Approximate values from a learned model for possibly hypothetical materials (not calculations).

ML-HSE06 + SOC run on junction between Al0.5625Ga0.4375As0.375Sb0.625 and In0.125Ga0.875As0.125Sb0.875 on a (001) AlAs0.6875Sb0.3125 substrate (remark: this method failed a lab check) finished: hole barrier from the first layer into the second = -0.54 eV